Estimated by a model fitted to DFT

baddeleyite-type HfO2, interstitial potassium atom neighboring silicon on the hafnium site by ML-estimated DFT-HSE06 → pair binding energy ((Si(Hf)–K(i))^{-} formed from Si(Hf)^{2-} + K(i)^{+}, positive if bound) 1.38 eV
alpha-Al2O3 [No. 167], titanium on the aluminum site neighboring gallium on the oxygen site by estimated DFT-HSE06 → pair binding energy (neutral pair from neutral constituents, positive if bound) 1.87 eV
InGaZnO4 [P2/m], Ca on In's site next to interstitial N, an ordered alloy by estimated DFT-HSE06 → pair binding energy ((Ca(In)–N(i))^{2+} formed from Ca(In)^{0} + N(i)^{2+}, positive if bound) 1.42 eV
4H-SiC, germanium on the silicon site neighboring gallium on the carbon site by ML-predicted DFT-HSE06 → pair binding energy ((Ga(C)–Ge(Si))^{-} formed from Ga(C)^{-} + Ge(Si)^{0}, positive if bound) -0.07 eV
monoclinic Ga2O3, silicon on the gallium site neighboring molybdenum on the gallium site by surrogate DFT-HSE06 → pair binding energy (neutral pair from neutral constituents, positive if bound) 0 eV
bixbyite In2O3, interstitial carbon atom neighboring an interstitial beryllium atom by surrogate DFT-HSE06 → pair binding energy ((Be(i)–C(i))^{6+} formed from Be(i)^{2+} + C(i)^{4+}, positive if bound) -2.18 eV
AlN, selenium on the nitrogen site neighboring carbon on the nitrogen site by ML-predicted DFT-HSE06 → pair binding energy (EF at midgap, positive if bound) 0.65 eV
beta-Si3N4, lanthanum on the silicon site neighboring boron on the silicon site by surrogate DFT-HSE06 → pair binding energy (neutral pair from neutral constituents, positive if bound) 1.6 eV
zinc-blende GaP [F-43m], Ba on Ga's site next to Te on P's site by surrogate DFT-HSE06 → pair binding energy ((Ba(Ga)–Te(P))^{+} formed from Ba(Ga)^{0} + Te(P)^{+}, positive if bound) 0.23 eV
cubic BAs [No. 216], interstitial chromium atom neighboring a vacant boron site by estimated DFT-HSE06 → pair binding energy ((Va(B)–Cr(i))^{+} formed from Va(B)^{0} + Cr(i)^{+}, positive if bound) 1.67 eV
α-SnO [P4/nmm], Zn on Sn's site next to interstitial Mn by surrogate DFT-HSE06 → pair binding energy ((Zn(Sn)–Mn(i))^{+} formed from Zn(Sn)^{-} + Mn(i)^{2+}, positive if bound) 1.99 eV
monoclinic ZrO2 [No. 14], vacant zirconium site neighboring carbon on the oxygen site by ML-estimated DFT-HSE06 → pair binding energy (EF at midgap, positive if bound) 5.88 eV
Ge, substitutional silicon atom neighboring a substitutional fluorine atom by ML-estimated DFT-HSE06 → pair binding energy (neutral pair from neutral constituents, positive if bound) 0.44 eV
alpha-quartz GeO2 [No. 152], sulfur on the oxygen site neighboring hafnium on the germanium site by ML-predicted DFT-HSE06 → pair binding energy ((Hf(Ge)–S(O))^{3+} formed from Hf(Ge)^{+} + S(O)^{2+}, positive if bound) 1.15 eV
zinc-blende SiGe [No. 216], vacant silicon site neighboring aluminum on the silicon site, modeled as an ordered alloy by ML-DFT-HSE06 → pair binding energy (EF at midgap, positive if bound) -0.01 eV
HfSiO4 [I41/amd], Ge on Si's site next to Mg on Si's site by ML-predicted DFT-HSE06 → pair binding energy (neutral pair from neutral constituents, positive if bound) 0.19 eV